Machine-learning estimates, not calculations

Fm-3m La(111) on Cmcm ZrSi2(010)
functional: ML-predicted r2SCAN+rVV10
work of separation: 3.31 J/m²

VH2(111) on top of BeO(0001)B
functional: ML-predicted r2SCAN+rVV10
remark: this method failed a lab check: work of separation
work of separation: 0.79 J/m²

PdCoO2(0001) on top of Pd3S(001)
functional: ML-predicted r2SCAN+rVV10
work of separation: 3.46 J/m²

Cu(111) on TaB(101) (CrB structure)
functional: ML-predicted r2SCAN+rVV10
remark: this method has passed no lab check, and failed one on pairs that react
work of separation: 3.3 J/m²

CuPd(110) on a W5Si3(101) substrate
functional: ML-predicted r2SCAN+rVV10
remark: this method has passed no lab check, and failed one on pairs that react
work of separation: 3.89 J/m²

RbBr(100) on top of Cu3TaS4(100)
functional: ML-predicted r2SCAN+rVV10
work of separation: 0.52 J/m²

TlBr(110) on top of Ta2O5(110)
functional: ML-predicted r2SCAN+rVV10
work of separation: 0.67 J/m²

R-3m NaLuS2(10-14) on Fm-3m LiH(100)
functional: ML-predicted r2SCAN+rVV10
work of separation: 0.42 J/m²

Mo(110) on BeO(11−20) (wurtzite structure)
functional: ML-predicted r2SCAN+rVV10
remark: this method failed a lab check: a work of adhesion's change between two substrates
work of separation: 1.31 J/m²

LaPd3(110) on top of SiO2(100) (P41212)
functional: ML-predicted r2SCAN+rVV10
remark: this method failed a lab check: work of separation
work of separation: 2.52 J/m²

Ti5Si4(101) on top of KO(010)
functional: ML-predicted r2SCAN+rVV10
remark: this method failed a lab check: work of separation
work of separation: 0.73 J/m²

HfN(100) on top of Bi2Ir2O7(100)
functional: ML-predicted r2SCAN+rVV10
work of separation: 3 J/m²

Fm-3m K2Te(110) on P41212 SiO2(100)
functional: ML-predicted r2SCAN+rVV10
work of separation: 1.45 J/m²

cubic La(100) on top of InTe(110)
functional: ML-predicted r2SCAN+rVV10
work of separation: 2.06 J/m²

BaNb2O6(001) on top of TaON(111)
functional: ML-predicted r2SCAN+rVV10
work of separation: 1.76 J/m²

I41/amd WB(001) on Im-3m Cs(100)
functional: ML-predicted r2SCAN+rVV10
work of separation: 0.92 J/m²